| Compound | Method | Remark | Young's modulus of elasticity [GPa] |
|---|---|---|---|
| a-Ni₀.₄₃Co₀.₁₇Si₀.₁₁B₀.₂₉ | ML-r2SCAN | a learned potential made the glass; the modulus is about 15% above a fully relaxed glass's | 170 |
| a-W₀.₂₅Si₀.₁₈Sb₀.₀₈Te₀.₄₉ | ML-r2SCAN+rVV10 | a learned potential made the glass | 37.5 |